Estimated by a model fitted to DFT

estimated r2SCAN+rVV10 run on V(110)/Sr-terminated SrHfO3(010) (remark: this method failed a lab check: a work of adhesion's change between two substrates) finished: interfacial work of separation = 1.5 J/m2
estimated r2SCAN+rVV10 run on Pm-3n Nb3Sn(110) on P21/c Pt5Se4(001) finished: interfacial work of separation = 3.5 J/m2
estimated r2SCAN+rVV10 run on WC-type ZrTe(10-11)/orthorhombic Mo2C(111) junction finished: interfacial work of separation = 3.3 J/m2
estimated r2SCAN+rVV10 run on 1T-PtTe2(0001)/hexagonal MgB2(10-10) junction finished: interfacial work of separation = 1.4 J/m2
estimated r2SCAN+rVV10 run on tetragonal Ta4N5(100)/cubic PbS(100) junction (remark: this method failed a lab check: work of separation) finished: interfacial work of separation = 1.8 J/m2
estimated r2SCAN+rVV10 run on hexagonal TaS2(0001)/tetragonal TaAs(001) junction finished: interfacial work of separation = 2.8 J/m2
estimated r2SCAN+rVV10 run on cubic LuPd(100)/rhombohedral MoB2(10-14) junction finished: interfacial work of separation = 3.4 J/m2
estimated r2SCAN+rVV10 run on cubic LaSn3(110)/B2 PrHg(111) junction finished: interfacial work of separation = 2.1 J/m2
estimated r2SCAN+rVV10 run on monoclinic Nb2Se3(10-1)/orthorhombic Sr3GeO(100) junction (remark: this method failed a lab check: work of separation) finished: interfacial work of separation = 1.1 J/m2
estimated r2SCAN+rVV10 run on rhombohedral KLaO2(10-14)/orthorhombic YCuS2(101) junction finished: interfacial work of separation = 0.9 J/m2
estimated r2SCAN+rVV10 run on cubic Ca(110)/D03-ordered Fe3Al(100) junction finished: interfacial work of separation = 2.1 J/m2
estimated r2SCAN+rVV10 run on Pnma Nb2C(100) on Pbam Ru5Si3(100) finished: interfacial work of separation = 4.9 J/m2
estimated r2SCAN+rVV10 run on hexagonal close-packed Os(10-11)/hexagonal Ti3Se4(10-10) junction finished: interfacial work of separation = 2.6 J/m2
estimated r2SCAN+rVV10 run on P63/mmc Pt2Si3(0001) on Fm-3m CdF2(111) (remark: this method failed a lab check: work of separation) finished: interfacial work of separation = 1.1 J/m2
estimated r2SCAN+rVV10 run on Rh(001)/LaGaO3(010) (remark: this method failed a lab check: a work of adhesion's change between two substrates) finished: interfacial work of separation = 2.4 J/m2
estimated r2SCAN+rVV10 run on monoclinic MoO2(10-1)/CrB-type NiB(010) junction finished: interfacial work of separation = 1 J/m2
estimated r2SCAN+rVV10 run on cubic ThN(100)/monoclinic NbAs2(10-1) junction finished: interfacial work of separation = 2 J/m2
estimated r2SCAN+rVV10 run on orthorhombic Ru5Si3(010)/Cu3Au-type VIr3(100) junction finished: interfacial work of separation = 5.6 J/m2
estimated r2SCAN+rVV10 run on body-centered cubic Nb(110)/cubic PbF2(111) junction (remark: this method failed a lab check: work of separation) finished: interfacial work of separation = 1.6 J/m2
estimated r2SCAN+rVV10 run on tetragonal Hf3Si2(111)/cubic SrTiO3(100) junction (remark: this method failed a lab check: work of separation) finished: interfacial work of separation = 2.3 J/m2
estimated r2SCAN+rVV10 run on Ca(111) on Li3PO4(010) (lithiophosphate structure) (remark: this method failed a lab check: a work of adhesion's change between two substrates) finished: interfacial work of separation = 0.6 J/m2
estimated r2SCAN+rVV10 run on P63/mmc Ti2AlC(0001) on R-3c Ni3C(10-14) finished: interfacial work of separation = 5.1 J/m2
estimated r2SCAN+rVV10 run on R-3m CaCN2(01-12) on P-62m NaO(10-10) finished: interfacial work of separation = 0.8 J/m2
estimated r2SCAN+rVV10 run on orthorhombic CaZrO3(010)/cubic CsPbBr3(110) junction finished: interfacial work of separation = 0.6 J/m2
estimated r2SCAN+rVV10 run on I41/amd YSi2(001) on Fm-3m Li3Sb(111) (remark: this method failed a lab check: work of separation) finished: interfacial work of separation = 1 J/m2
estimated r2SCAN+rVV10 run on trigonal Ta2C(0001)/hexagonal LaCu2(0001) junction finished: interfacial work of separation = 4.1 J/m2
estimated r2SCAN+rVV10 run on orthorhombic AlGaN2(100) [wurtzite (11-20)]/hexagonal CaP(10-10) junction finished: interfacial work of separation = 1.6 J/m2
estimated r2SCAN+rVV10 run on tetragonal SnO(001)/orthorhombic BaCO3(101) junction finished: interfacial work of separation = 0.3 J/m2
estimated r2SCAN+rVV10 run on Fm-3m NiSi2(110) on P42/mnm MgF2(100) (remark: this method failed a lab check: work of separation) finished: interfacial work of separation = 0.3 J/m2
estimated r2SCAN+rVV10 run on cubic Cu3Au(110)/TiO2(112) (I41/amd) junction (remark: this method failed a lab check: work of separation) finished: interfacial work of separation = 0.9 J/m2
estimated r2SCAN+rVV10 run on tetragonal MnGa(001)/monoclinic Gd3BiO3(100) junction (remark: this method failed a lab check: work of separation) finished: interfacial work of separation = 2.2 J/m2
estimated r2SCAN+rVV10 run on face-centered cubic Rh(111)/cubic NiMnSb(110) junction finished: interfacial work of separation = 3.8 J/m2